Estimated by a model fitted to DFT

| Compound | Functional | Remark | W_sep [J/m²] |
|---|---|---|---|
| FeAl6(001) (Cmcm) grown on Ta2C(0001) (P-3m1) | ML-r2SCAN+rVV10 | - | 4.23 |
| ZrSi(001) (Cmcm) grown on MoN(11-20) (P63mc) | ML-r2SCAN+rVV10 | - | 3.85 |
| Pbca ZnAs(100) on Fd-3m MgSc2S4(100) | ML-r2SCAN+rVV10 | - | 1.12 |
| C2/m CuAl(10-1) on Cmce KO(111) | ML-r2SCAN+rVV10 | this method failed a lab check: work of separation | 0.92 |
| YSi(010) (Cmcm) grown on SnO2(110) (P42/mnm) | ML-r2SCAN+rVV10 | this method failed a lab check: work of separation | 2.54 |
| NdZn(100) (Pm-3m) grown on BaAg5(11-21) (P6/mmm) | ML-r2SCAN+rVV10 | - | 1.93 |
| P63/mcm Hf5Si3(10-10) on P6/mmm NbB2(0001) | ML-r2SCAN+rVV10 | - | 4.88 |
| I222 Ag2BaSnSe4(001) on Fm-3m NaI(100) | ML-r2SCAN+rVV10 | - | 0.22 |
| Im-3m Ra(110) on Pnma ZrGe(010) | ML-r2SCAN+rVV10 | - | 1.58 |
| TmAu(100) (Pm-3m) grown on TmMg(100) (Pm-3m) | ML-r2SCAN+rVV10 | - | 2.9 |
| Cu6Sn5(001) (C2/c) grown on CoPt(100) (P4/mmm) | ML-r2SCAN+rVV10 | - | 3.47 |
| Fm-3m HoAs(100) on Fm-3m LaSe(100) | ML-r2SCAN+rVV10 | - | 0.95 |
| Co2FeAl(111) (Fm-3m) grown on Sr4P2O(110) (I4/mmm) | ML-r2SCAN+rVV10 | this method failed a lab check: work of separation | 1.38 |
| SrGeTeO6(11-20) (P312) grown on SrCuAs(10-12) (P63/mmc) | ML-r2SCAN+rVV10 | - | 1.93 |
| Ni3Sn4(20-1) (C2/m) grown on Ir3Si4(100) (Pnma) | ML-r2SCAN+rVV10 | - | 2.52 |
| TiAl(110) (P4/mmm) grown on ZrPtGe(001) (Pnma) | ML-r2SCAN+rVV10 | - | 3.67 |
| NiGe(101) (Pnma) grown on KHoS2(10-14) (R-3m) | ML-r2SCAN+rVV10 | this method failed a lab check: work of separation | 1.1 |
| ZrNi3(10-10) (P63/mmc) grown on BaH2(100) (Pnma) | ML-r2SCAN+rVV10 | this method failed a lab check: work of separation | 1.97 |
| Pd5B2(100) (C2/c) grown on Ta2O5(100) (C2/c) | ML-r2SCAN+rVV10 | this method failed a lab check: work of separation | 1.75 |
| Pm-3m ZrIr3(111) on P63/mmc Cr2AlC(0001) | ML-r2SCAN+rVV10 | - | 6.07 |
| NiGe(001) (Pnma) grown on Nb(110) (Im-3m) | ML-r2SCAN+rVV10 | - | 3.6 |
| Nb6C5(11-1) (C2/m) grown on Tm(10-10) (P63/mmc) | ML-r2SCAN+rVV10 | - | 3.75 |
| SrNbO3(100) (Pnma) grown on La2Si2O7(011) (P21/c) | ML-r2SCAN+rVV10 | this method failed a lab check: work of separation | 1.21 |
| CuAu(110) (P4/mmm) grown on ThNi2(10-11) (P6/mmm) | ML-r2SCAN+rVV10 | - | 3.1 |
| P4/mbm YB4(110) on Cmcm LaRh(010) | ML-r2SCAN+rVV10 | - | 3.21 |
| PdCoO2(0001) (R-3m) grown on NbGe2(10-11) (P6222) | ML-r2SCAN+rVV10 | - | 4.35 |
| RuAl(100) (Pm-3m) grown on Cu3Al(100) (Pmmn) | ML-r2SCAN+rVV10 | - | 4.21 |
| Ta5N6(0001) (P63/mcm) grown on FePd(101) (P4/mmm) | ML-r2SCAN+rVV10 | - | 2.77 |
| NiSi3P4(102) (I-42m) grown on Al2O3(01-12) (R-3c) | ML-r2SCAN+rVV10 | - | 0.73 |
| Fm-3m Pb(111) on Pn-3m Cu2O(111) | ML-r2SCAN+rVV10 | this method failed a lab check: work of separation | 1.21 |
| HfSi2(111)–Sr(001) interface | ML-r2SCAN+rVV10 | this method has passed no lab check, and failed one on pairs that react | 1.8 |
| Fddd TiSi2(010) on P21/m TiS3(001) | ML-r2SCAN+rVV10 | this method failed a lab check: work of separation | 1.22 |